Estimated by a model fitted to DFT

zircon-type HfO4Si, Sr-La pair (Sr_{Hf}–La_{Si}) by surrogate HSE06 (remark: shallow levels aren't counted) → transition level above valence band (0/-1) 1.28 eV
bixbyite O3Y2, Zr-Zn pair (Zr_{Y}–Zn_{Y}) by ML-HSE06 (remark: shallow levels aren't counted) → transition level above valence band (+1/0) 0.87 eV
SeZn, interstitial S (S_{i}) diffusion, q=-2 by ML-r²SCAN → migration barrier 1.22 eV
AlN, Sn-Hf pair (Sn_{Al}–Hf_{Al}) by ML-estimated HSE06 → binding energy (positive if they attract) (Hf_Al(-1) + Sn_Al(-1) → Hf_Al–Sn_Al(-2)) 1.27 eV
monoclinic HfO2, H-Fe pair (H_{i}–Fe_{Hf}) by ML-HSE06 → binding energy (positive if they attract) (Fe_Hf(0) + H_i(+1) → Fe_Hf–H_i(+1)) 0.32 eV
CdTe in F-43m, W migration by the interstitial mechanism, zinc-blende, charge +2 by ML-predicted r²SCAN → migration barrier 1.02 eV
theta-Al2O3, Ti-Sr pair (Ti_{Al}–Sr_{Al}) by ML-estimated HSE06 → binding energy (positive if they attract) (Sr_Al(+1) + Ti_Al(+1) → Sr_Al–Ti_Al(+2)) 0 eV
Ga2O3 in C2/m, Ni migration by the interstitial mechanism, β-phase, charge +3 by ML-r²SCAN → migration barrier 0.62 eV
alpha-quartz O2Si in P3221, F-Li pair (F_{i}–Li_{Si}) by ML-predicted HSE06 → binding energy (positive if they attract) (Fermi level at mid-gap) 0.41 eV
4H-CSi, P-La pair (P_{C}–La_{Si}) by ML-HSE06 → binding energy (positive if they attract) (La_Si(-1) + P_C(+1) → La_Si–P_C(0)) 0.4 eV
GaInO4Zn in P2/m, K-vacancy pair (K_{i}–V_{Zn}), ordered alloy phase by ML-predicted HSE06 → binding energy (positive if they attract) (v_Zn(-2) + K_i(+1) → v_Zn–K_i(-1)) 2.01 eV
hexagonal La2O3 in P-3m1, Cl on O's site next to N on O's site by surrogate HSE06 (remark: shallow levels aren't counted) → transition level above valence band (+6/+5) 1.08 eV
rutile (O2Ti), F-W pair (F_{i}–W_{Ti}) by estimated HSE06 → binding energy (positive if they attract) (W_Ti(0) + F_i(-1) → W_Ti–F_i(-1)) 0.08 eV
tungstenite (S2W) in P63/mmc, Zr-N pair (Zr_{W}–N_{S}) by surrogate HSE06 → binding energy (positive if they attract) (N_S(-1) + Zr_W(-2) → N_S–Zr_W(-3)) -0.94 eV
molybdenite (MoS2) in P63/mmc, Si-Re pair (Si_{Mo}–Re_{Mo}) by ML-HSE06 (remark: shallow levels aren't counted) → transition level above valence band (0/-1) 0.34 eV
Si2N2O in Cmc21, Al on Si's site next to Ge on Si's site by ML-predicted HSE06 (remark: shallow levels aren't counted) → transition level above valence band (0/-1) 0.84 eV